{"formula": "CaZrₓGe₁₋ₓO₃ (x = 0.5)/YInO₃ on SrTiO₃(001)", "xc": "an ML model of a dielectric-dependent hybrid + spin-orbit coupling", "remark": "this method failed a lab check", "hole barrier from the first layer into the second [eV]": -0.80}
{"formula": "PbHfO₃/SrZrO₃ on SrTiO₃(001)", "xc": "an ML model of a dielectric-dependent hybrid + spin-orbit coupling", "remark": "this method failed a lab check", "hole barrier from the first layer into the second [eV]": 1.27}
{"formula": "SrGeO₃/LaYS₃ on LaGaO₃(001)", "xc": "an ML model of a dielectric-dependent hybrid + spin-orbit coupling", "remark": "this method failed a lab check", "hole barrier from the first layer into the second [eV]": -0.09}
{"formula": "BaₓPb₁₋ₓHfO₃ (x = 0.5)/LaInO₃ on LaInO₃(001)", "xc": "an ML model of a dielectric-dependent hybrid + spin-orbit coupling", "remark": "this method failed a lab check", "hole barrier from the first layer into the second [eV]": 0.32}
{"formula": "β-(AlₓGa₁₋ₓ)₂O₃ (x = 0.25)/β-Al₁.₂₅In₀.₅Ga₀.₂₅O₃ on β-Al₀.₂₅In₀.₂₅Ga₁.₅O₃(010)", "xc": "an ML model of a dielectric-dependent hybrid + spin-orbit coupling", "remark": "this method failed a lab check", "hole barrier from the first layer into the second [eV]": 0.24}
{"formula": "β-Al₁.₂₅In₀.₅Ga₀.₂₅O₃/β-AlInₓGa₁₋ₓO₃ (x = 0.5) on β-Ga₂O₃(001)", "xc": "an ML model of a dielectric-dependent hybrid + spin-orbit coupling", "remark": "this method failed a lab check", "hole barrier from the first layer into the second [eV]": -0.16}
{"formula": "β-Al0.75In0.25GaO3/β-Al0.5In0.25Ga1.25O3 on β-Al1.25Ga0.75O3(010)", "xc": "an ML model of a dielectric-dependent hybrid + spin-orbit coupling", "remark": "this method failed a lab check", "hole barrier from the first layer into the second [eV]": -0.08}
{"formula": "β-Al1.25Ga0.75O3/β-Al1.5Ga0.5O3 on β-Al0.75Ga1.25O3(001)", "xc": "an ML model of a dielectric-dependent hybrid + spin-orbit coupling", "remark": "this method failed a lab check", "hole barrier from the first layer into the second [eV]": 0.09}
{"formula": "β-AlInₓGa₁₋ₓO₃ (x = 0.5)/β-(InₓGa₁₋ₓ)₂O₃ (x = 0.125) on β-Al₁.₅In₀.₅O₃(010)", "xc": "an ML model of a dielectric-dependent hybrid + spin-orbit coupling", "remark": "this method failed a lab check", "hole barrier from the first layer into the second [eV]": -0.01}
{"formula": "NaTaO3/La0.5Bi0.5AlO3 on NaNbO3(001)", "xc": "an ML model of a dielectric-dependent hybrid + spin-orbit coupling", "remark": "this method failed a lab check", "hole barrier from the first layer into the second [eV]": -0.49}
{"formula": "La0.5Y0.5GaO3/BiScO3 on LaAlO3(001)", "xc": "an ML model of a dielectric-dependent hybrid + spin-orbit coupling", "remark": "this method failed a lab check", "hole barrier from the first layer into the second [eV]": -1.34}
{"formula": "SrZrₓSn₁₋ₓO₃ (x = 0.25)/BaₓSr₁₋ₓHfO₃ (x = 0.5) on Ba₀.₅Sr₀.₅HfO₃(001)", "xc": "an ML model of a dielectric-dependent hybrid + spin-orbit coupling", "remark": "this method failed a lab check", "hole barrier from the first layer into the second [eV]": -0.10}
{"formula": "Sr₀.₅Pb₀.₅Hf₀.₅Sn₀.₅O₃/LaScO₃ on SrTiO₃(001)", "xc": "an ML model of a dielectric-dependent hybrid + spin-orbit coupling", "remark": "this method failed a lab check", "hole barrier from the first layer into the second [eV]": 0.62}
{"formula": "AgNbO₃/PbZrₓGe₁₋ₓO₃ (x = 0.25) on LaInO₃(001)", "xc": "an ML model of a dielectric-dependent hybrid + spin-orbit coupling", "remark": "this method failed a lab check", "hole barrier from the first layer into the second [eV]": 0.04}
{"formula": "β-AlₓIn₁₋ₓGaO₃ (x = 0.75)/β-(AlₓIn₁₋ₓ)₂O₃ (x = 0.75) on β-Al₀.₂₅In₀.₂₅Ga₁.₅O₃(010)", "xc": "an ML model of a dielectric-dependent hybrid + spin-orbit coupling", "remark": "this method failed a lab check", "hole barrier from the first layer into the second [eV]": 0.27}
{"formula": "NaTaO₃/BaTiO₃ on KNbO₃(001)", "xc": "an ML model of a dielectric-dependent hybrid + spin-orbit coupling", "remark": "this method failed a lab check", "hole barrier from the first layer into the second [eV]": -0.39}